# Neural-network predictions for possibly hypothetical materials (not first-principles results)

Formula	Functional	Remark	⟨CN_cation⟩
SiTaBON glass (26.6 at.% Si, 5.2 at.% Ta, 3.1 at.% B, 53.4 at.% O and 11.7 at.% N)	ML-r2SCAN+rVV10	a learned potential made the glass	4.06
amorphous Y55Zr25La20 oxide	ML-r2SCAN+rVV10	a learned potential made the glass	6.30
niobium phosphorus aluminum oxide glass (P/(Nb+P+Al) = 0.28, Al/(Nb+P+Al) = 0.24)	ML-r2SCAN+rVV10	a learned potential made the glass	4.76
boron magnesium zinc oxide glass (Mg/(B+Mg+Zn) = 0.27, Zn/(B+Mg+Zn) = 0.17)	ML-r2SCAN+rVV10	a learned potential made the glass	3.86
titanium gallium indium oxide glass (Ga/(Ti+Ga+In) = 0.25, In/(Ti+Ga+In) = 0.09)	ML-r2SCAN+rVV10	a learned potential made the glass	5.41
amorphous Si83Ti9Al8 oxide	ML-r2SCAN+rVV10	a learned potential made the glass	4.02
ZrLuAlSiON glass (23.7 at.% Zr, 9.1 at.% Lu, 3.9 at.% Al, 2.8 at.% Si, 36.9 at.% O and 23.6 at.% N)	ML-r2SCAN+rVV10	a learned potential made the glass	5.65
lanthanum yttrium zirconium hafnium oxide glass (Y/(La+Y+Zr+Hf) = 0.3, Zr/(La+Y+Zr+Hf) = 0.21, Hf/(La+Y+Zr+Hf) = 0.14)	ML-r2SCAN+rVV10	a learned potential made the glass	6.45
silicon lanthanum titanium oxide glass (La/(Si+La+Ti) = 0.38, Ti/(Si+La+Ti) = 0.22)	ML-r2SCAN+rVV10	a learned potential made the glass	5.60
zinc indium germanium oxide glass (In/(Zn+In+Ge) = 0.45, Ge/(Zn+In+Ge) = 0.06)	ML-r2SCAN+rVV10	a learned potential made the glass	4.84
AlSiON glass (33.9 at.% Al, 9.6 at.% Si, 29.4 at.% O and 27.1 at.% N)	ML-r2SCAN+rVV10	a learned potential made the glass	4.22
HfZrTiON glass (16.7 at.% Hf, 12.9 at.% Zr, 5.2 at.% Ti, 56.8 at.% O and 8.5 at.% N)	ML-r2SCAN+rVV10	a learned potential made the glass	6.22
silicon boron aluminum oxide glass (B/(Si+B+Al) = 0.26, Al/(Si+B+Al) = 0.23)	ML-r2SCAN+rVV10	a learned potential made the glass	3.77
amorphous La39Al34Si27 oxide	ML-r2SCAN+rVV10	a learned potential made the glass	5.32
amorphous Si84Sc16 oxide	ML-r2SCAN+rVV10	a learned potential made the glass	4.13
amorphous Si47In25Sr14Al14 oxide	ML-r2SCAN+rVV10	a learned potential made the glass	4.80
amorphous Hf87Al5Zr6Si2 oxynitride with 31% N	ML-r2SCAN+rVV10	a learned potential made the glass	5.98
amorphous Ti74Ga15Hf11 oxide	ML-r2SCAN+rVV10	a learned potential made the glass	5.62
amorphous Zr80Hf11Sn9 oxide	ML-r2SCAN+rVV10	a learned potential made the glass	6.48
SiBaON glass (29.9 at.% Si, 10 at.% Ba, 40.9 at.% O and 19.2 at.% N)	ML-r2SCAN+rVV10	a learned potential made the glass	4.88
zirconium lanthanum phosphorus oxide glass (La/(Zr+La+P) = 0.19, P/(Zr+La+P) = 0.12)	ML-r2SCAN+rVV10	a learned potential made the glass	6.33
barium germanium oxide glass (Ba0.96Ge0.04O1.04)	ML-r2SCAN+rVV10	a learned potential made the glass	5.43
silicon aluminum zirconium oxide glass (Al/(Si+Al+Zr) = 0.34, Zr/(Si+Al+Zr) = 0.06)	ML-r2SCAN+rVV10	a learned potential made the glass	4.17
lanthanum tantalum boron oxide glass (Ta/(La+Ta+B) = 0.31, B/(La+Ta+B) = 0.29)	ML-r2SCAN+rVV10	a learned potential made the glass	5.86
lanthanum yttrium tantalum oxide glass (Y/(La+Y+Ta) = 0.29, Ta/(La+Y+Ta) = 0.23)	ML-r2SCAN+rVV10	a learned potential made the glass	6.55
amorphous In89Ni7Hf4 oxide	ML-r2SCAN+rVV10	a learned potential made the glass	5.61
amorphous Ga87Zr9Pb4 oxide	ML-r2SCAN+rVV10	a learned potential made the glass	4.78
boron zinc magnesium oxide glass (Zn/(B+Zn+Mg) = 0.18, Mg/(B+Zn+Mg) = 0.15)	ML-r2SCAN+rVV10	a learned potential made the glass	3.66
amorphous Si60Mo40 oxynitride with 24% N	ML-r2SCAN+rVV10	a learned potential made the glass	4.49
amorphous Ni67B33 oxynitride with 65% N	ML-r2SCAN+rVV10	a learned potential made the glass	4.16
SiAlTiON glass (16.2 at.% Si, 12.9 at.% Al, 11.3 at.% Ti, 29.8 at.% O and 29.8 at.% N)	ML-r2SCAN+rVV10	a learned potential made the glass	4.40
amorphous Co57B19Ca17Si7 oxide	ML-r2SCAN+rVV10	a learned potential made the glass	4.61